formula; symmetry; method; result
RbK4GaO4; Pbca; ML-r2SCAN; hole density of states mass 18.5 m_e
Pd4TiZrHfP4; Pm; ML-r2SCAN; interband ε2 (1.5 eV) 26.4
Al2Si2O7; C2/c; ML-r2SCAN+U; vibrational free energy (100 K) 100.1 meV/atom
LaAgSe2O8; P-3m1; ML-r2SCAN; density 4.37 g/cm³
SnZn4Se6; C222; ML-HSE06; estimated least direct gap 1.71 eV
Zn2AgCu; P4/mmm; ML-r2SCAN; interband ε2 (2 eV) 1.91
AgHf2Na3I12; P6_3; ML-r2SCAN shifted to the HSE06 gap; efficiency of an ideal solar cell 0.5 μm thick by direct absorption 4.9 %
Ni8Ga2ZnTm3; Im-3m; ML-r2SCAN; interband ε2 (3 eV) 10.2
MgSrBaNP; Cmc2_1; ML-r2SCAN+rVV10; bulk over shear modulus 1.66
AgCuIn2Zn4Ca2; P-4m2; ML-r2SCAN; Debye temperature 190 K
MgLuLiN2; P3m1; ML-r2SCAN; Debye temperature 574 K
Zn4Mg3Ge3O12S; P-43n; ML-r2SCAN; largest longitudinal d 2.1 pC/N
MgCu4Ge2; R-3m; ML-r2SCAN; mean sound speed 2.20 km/s
Pt2Pd2Mg10YSr; C2; ML-r2SCAN; mean sound speed 2.45 km/s
Sc4C3; I-43d; ML-r2SCAN; widest phonon gap 64 cm-1
Mo2Ca3S7; Cc; ML-r2SCAN+U; Debye temperature 326 K